Estimates for ideal, clean interfaces

## Im-3m K(110) on P4/mmm TaRu(101)
ML-predicted r2SCAN+rVV10 results
ideal work of separation: 1.11 J/m^2

## Ta4AlC3(0001) [P63/mmc] on V2O5(001) [P21/m]
ML-predicted r2SCAN+rVV10 results
remark: this method failed a lab check: work of separation
ideal work of separation: 3.21 J/m^2

## CoPt(001) [P4/mmm] on AgAlTe2(101) [I-42d]
ML-predicted r2SCAN+rVV10 results
remark: this method failed a lab check: work of separation
ideal work of separation: 2.35 J/m^2

## Zr3Te(110) [I-4] on PrScO3(001) [Pnma]
ML-predicted r2SCAN+rVV10 results
remark: this method failed a lab check: work of separation
ideal work of separation: 2.06 J/m^2

## NiAl(110) [Pm-3m] on YPt3(110) [Pm-3m]
ML-predicted r2SCAN+rVV10 results
ideal work of separation: 4.4 J/m^2

## MgAg(111) [Pm-3m] on NaF(100) [Fm-3m]
ML-predicted r2SCAN+rVV10 results
remark: this method failed a lab check: work of separation
ideal work of separation: 0.53 J/m^2

## P42/mnm FeGa3(001) on Fm-3m PbSe(100)
ML-predicted r2SCAN+rVV10 results
ideal work of separation: 0.9 J/m^2

## TmMg(100) [Pm-3m] on BeAl2O4(101) [Pnma]
ML-predicted r2SCAN+rVV10 results
remark: this method failed a lab check: work of separation
ideal work of separation: 2 J/m^2

## NdSb(100) [Fm-3m] on HfZrO4(001) [P21] [ferroelectric hafnia (100)]
ML-predicted r2SCAN+rVV10 results
remark: this method failed a lab check: work of separation
ideal work of separation: 1.05 J/m^2

## Na(110) coating on tungsten carbide-type TaN(10−10)
ML-predicted r2SCAN+rVV10 results
remark: this method has passed no lab check, and failed one on pairs that react
ideal work of separation: 1.36 J/m^2

## P63/mmc NiAs(10-10) on Pm-3m PrMg(100)
ML-predicted r2SCAN+rVV10 results
ideal work of separation: 2.94 J/m^2

## K2Pt(110) [Fm-3m] on CaNb2O6(010) [Pbcn]
ML-predicted r2SCAN+rVV10 results
ideal work of separation: 0.97 J/m^2

## Fddd TiSi2(111) on R-3m CuInO2(11-20)
ML-predicted r2SCAN+rVV10 results
remark: this method failed a lab check: work of separation
ideal work of separation: 1.85 J/m^2

## PtSe2(0001) [P-3m1] on SnO2(100) [P42/mnm]
ML-predicted r2SCAN+rVV10 results
remark: this method failed a lab check: work of separation
ideal work of separation: 0.4 J/m^2

## Tl(0001) on LaPO4(010) (monazite structure)
ML-predicted r2SCAN+rVV10 results
remark: this method failed a lab check: a work of adhesion's change between two substrates
ideal work of separation: 0.39 J/m^2

## ZrTe2(0001) [P-3m1] on PdSi(101) [Pnma]
ML-predicted r2SCAN+rVV10 results
ideal work of separation: 0.83 J/m^2

## ScPd3(111) [Pm-3m] on Pt(111) [Fm-3m]
ML-predicted r2SCAN+rVV10 results
ideal work of separation: 4.29 J/m^2

## Cd(0001) coating on YB-terminated YB2(11−21)
ML-predicted r2SCAN+rVV10 results
remark: this method has passed no lab check, and failed one on pairs that react
ideal work of separation: 1.48 J/m^2

## ScSi(010) [Cmcm] on NdS(100) [Fm-3m]
ML-predicted r2SCAN+rVV10 results
ideal work of separation: 1.15 J/m^2

## Mg(0001) on B-ended MoB2(0001) (rhombohedral MoB2 structure)
ML-predicted r2SCAN+rVV10 results
remark: this method has passed no lab check, and failed one on pairs that react
ideal work of separation: 2.89 J/m^2

## TiC(100) [Fm-3m] on TiSe(10-10) [P63/mmc]
ML-predicted r2SCAN+rVV10 results
ideal work of separation: 0.98 J/m^2

## P63/mmc Mg(10-10) on I4/mcm Hf2Si(101)
ML-predicted r2SCAN+rVV10 results
ideal work of separation: 2.06 J/m^2

## Fm-3m Rh(110) on P63/mmc ZrNi3(10-11)
ML-predicted r2SCAN+rVV10 results
ideal work of separation: 5.26 J/m^2

## TaB2(10-11) [P6/mmm] on Ti2O(0001) [P-3m1]
ML-predicted r2SCAN+rVV10 results
ideal work of separation: 4.92 J/m^2

## R-3m HgIn(01-12) on Fm-3m YH2(111)
ML-predicted r2SCAN+rVV10 results
ideal work of separation: 1.28 J/m^2

## MoO2(001) [P42/mnm] on TbZn(110) [Pm-3m]
ML-predicted r2SCAN+rVV10 results
ideal work of separation: 3.18 J/m^2

## Cu(100) [Fm-3m] on TlInSe2(100) [I4/mcm]
ML-predicted r2SCAN+rVV10 results
remark: this method failed a lab check: work of separation
ideal work of separation: 1.15 J/m^2

## NbN(100) [Fm-3m] on Mo3Ga(100) [Pm-3n]
ML-predicted r2SCAN+rVV10 results
ideal work of separation: 3.14 J/m^2

## Hf5Te4(110) [I4/m] on YSi(010) [Cmcm]
ML-predicted r2SCAN+rVV10 results
ideal work of separation: 1.19 J/m^2

## Ir(110) [Fm-3m] on InAs(110) [F-43m]
ML-predicted r2SCAN+rVV10 results
remark: this method failed a lab check: work of separation
ideal work of separation: 2.77 J/m^2

## Cmcm NiB(010) on Pnma GeSe(100)
ML-predicted r2SCAN+rVV10 results
remark: this method failed a lab check: work of separation
ideal work of separation: 1.16 J/m^2

## Pt3Si(110) [C2/m] on ZnSnF6(01-12) [R-3]
ML-predicted r2SCAN+rVV10 results
remark: this method failed a lab check: work of separation
ideal work of separation: 0.5 J/m^2